Output of a DFT surrogate for known or invented materials (not simulated directly):

When Ag2GaBS4 [I-4] is calculated with ML-r2SCAN meta-GGA, the electron effective mass m* is 0.230 m₀. When the (10-10) surface plane of BeTe [P3$_{2}$21] (from the bulk band edges) is calculated with ML-r2SCAN+rVV10, the VBM depth below vacuum is 5.32 eV. We ran ML-r2SCAN with HSE06's shift on a-Si$_{22.4}$Zr$_{8.1}$Al$_{3.4}$O$_{66.1}$ (remark: a learned potential made the glass; this method failed a lab check) and found that its estimated band gap energy by the Tauc method is 5.87 eV. When Be(0001) on Nb2O5(100) (B-type pentoxide structure) is calculated with ML-r2SCAN+rVV10 with HSE06 band edges, the Φ$_{Bn}$ is 0.46 eV.